crystal & symmetry & method & remark & predicted E_g [eV] \\
\hline
Ca3GaAlSn2 & Imm2 & ML-r²SCAN & - & 0.00 \\
Ho5Ir3 & P6_3/mcm & ML-r²SCAN & 4f levels left out & 0.00 \\
MnAl2B & Cmcm & ML-r²SCAN & - & 0.00 \\
RaPbSe3 & P63/mmc & ML-r²SCAN+rVV10 & - & 0.00 \\
GaCrSe3 & R3m & ML-r²SCAN+rVV10 & - & 0.94 \\
Ti2Pd3Zn & P4mm & ML-r²SCAN & - & 0.00 \\
Ag2InAlO4 & Pbcm & ML-r²SCAN & - & 1.26 \\
PtNi2Pd & I4/mmm & ML-r²SCAN & - & 0.00 \\